# Neural-network predictions for materials that may not exist (not first-principles results)

an ML model of a dielectric-dependent hybrid with spin–orbit coupling predicts that the KTa0.25Nb0.75O3/BaSn0.25Ti0.75O3 interface, (001) orientation, at the in-plane lattice constant of PbZr0.25Hf0.75O3 (remark: this method failed a lab check) has a valence band offset of the first layer with respect to the second layer of 0.23 eV.
ML-HSE06 hybrid DFT gives Ba5ZnO6 (space group #12) an electronic dielectric constant of 3.81.